Machine-learning estimates, not calculations

Compound & Space group & System & Theory & Result \\
\hline
beta-Si3N4 & P63/m & C on Si's site next to interstitial C & ML-HSE & binding energy (positive if they attract) (C_Si(0) + C_i(0) → C_Si–C_i(0)) 2.98 eV \\
anatase titania & I4$_1$/amd & pair made of a zinc substitutional on titanium and an oxygen antisite on the titanium site ($\mathrm{Zn_{Ti}}$–$\mathrm{O_{Ti}}$) & ML-estimated HSE & binding energy (positive if they attract) (O_Ti(+2) + Zn_Ti(-2) → O_Ti–Zn_Ti(0)) 0.99 eV \\
Si2N2O & Cmc21 & vacancy of Si next to interstitial Cl & ML-predicted HSE & binding energy (positive if they attract) (v_Si(-4) + Cl_i(-1) → v_Si–Cl_i(-5)) -0.55 eV \\
hexagonal La2O3 & P-3m1 & C on La's site next to P on O's site & ML-predicted HSE & binding energy (positive if they attract) (Fermi level at mid-gap) 2.38 eV \\
wurtzite ZnO & P63mc & Cd on Zn's site next to Ga on Zn's site & ML-predicted HSE & binding energy (positive if they attract) (Cd_Zn(0) + Ga_Zn(+1) → Cd_Zn–Ga_Zn(+1)) 0.07 eV \\
alpha-aluminium oxide & - & pair made of a rhenium substitutional on aluminum and a fluorine substitutional on oxygen ($\mathrm{Re_{Al}}$–$\mathrm{F_{O}}$) & ML-estimated HSE & binding energy (positive if they attract) (between neutral defects) 2.43 eV \\
o-hafnium dioxide & Pca2$_1$ & pair made of lithium in an interstitial position and a silicon substitutional on hafnium ($\mathrm{Li_{i}}$–$\mathrm{Si_{Hf}}$) & ML-HSE & binding energy (positive if they attract) (between neutral defects) 1.55 eV \\
alpha-quartz germanium oxide & P3$_1$21 & pair made of manganese in an interstitial position and a nitrogen substitutional on oxygen ($\mathrm{Mn_{i}}$–$\mathrm{N_{O}}$) & estimated HSE & binding energy (positive if they attract) (N_O(-1) + Mn_i(0) → N_O–Mn_i(-1)) 0.69 eV \\
wurtzite AlN & P63mc & Ca on Al's site next to Fe on Al's site & surrogate HSE & binding energy (positive if they attract) (Ca_Al(-1) + Fe_Al(-1) → Ca_Al–Fe_Al(-2)) -0.43 eV \\
InGaZnO$_4$ (indium gallium zinc oxide) & P2/m & pair made of a hafnium substitutional on indium and a beryllium substitutional on indium ($\mathrm{Hf_{In}}$–$\mathrm{Be_{In}}$), ordered alloy & estimated HSE & binding energy (positive if they attract) (Be_In(-1) + Hf_In(+1) → Be_In–Hf_In(0)) 0.5 eV \\
m-zirconium oxide & - & pair made of a zinc substitutional on zirconium and a hafnium substitutional on zirconium ($\mathrm{Zn_{Zr}}$–$\mathrm{Hf_{Zr}}$) & ML-estimated HSE & binding energy (positive if they attract) (Hf_Zr(0) + Zn_Zr(-2) → Hf_Zr–Zn_Zr(-2)) 0.06 eV \\
tetragonal SrTiO3 & I4/mcm & Si on Ti's site next to interstitial Cr & ML-predicted HSE & binding energy (positive if they attract) (between neutral defects) 0.17 eV \\